Estimates, from a fitted model

For each compound: ML-estimated highest optical phonon frequency [THz]; ML-estimated coefficient of thermal expansion [10⁻⁶/K]; ML-estimated volume per atom [Å³]
Rb2PdAu6 is 5.79 22 23.0
NbNdO6Sr2 (space group No. 225) is 23.3 8 14.68
Ag21P3S22Sc2Zn is 14.2 17 20.5
CoNb3O9 is 26.3 6.8 11.36
Ba6Zn9P10 is 9.00 14 22.6
B12Ga2In is 32.6 7.8 9.27
Cl2LiNaO7 is 33.4 42 13.08
OsI4O12 is 27.7 22 15.05
B3CsH2S is 92.6 26 17.08
AlAs3Ca3 is 10.5 14 24.8
H8InN4Na is 99.8 21 10.34
YbRu2Sb2 is 7.71 12 19.88
Cd3ClS3Te is 10.2 15 25.7
AgYb3F10 (space group P63mc) is 16.7 14 12.89
Ce2Cl11S5Tl3Zn6 is 11.8 16 25.9
CsGeNO is 29.3 15 19.13
Ce2Fe0.05Os0.95 is 6.39 11 25.4
Ga2NiSe4 is 9.27 12 22.4
ScH3InN3 is 84.2 12 10.13
NaAs(SiO3)2 is 33.9 16 12.57
Pb2BaTeO6 is 21.0 12 15.90
V4SiSe8 is 14.0 12 20.1
ClSbSn is 6.21 20 28.9
H4NaO8SeTa is 69.2 22 11.47
SrY2ZnO5 is 20.2 12 13.23
LaPdSb2 (space group P4/nmm) is 5.03 15 25.3
Cs3I9P2 is 7.86 37 43.3
Mn2SSe5Ta2 is 9.84 11 20.7
MgMoS4 (space group No. 13) is 14.9 14 21.8
Cs6F20Ge3Sr is 18.2 29 19.71
DyInO3 is 18.7 7.9 13.99
C12Yb is 50.4 5.9 9.11